# Neural-network predictions (not simulated directly)

[ML-DFT-r2SCAN] W2FeNb9 (space group P-62m): shear modulus = 56 GPa
[ML-DFT-r2SCAN] PtGa3V6Mn2Mg2 (space group P4/mbm): shear modulus = 59 GPa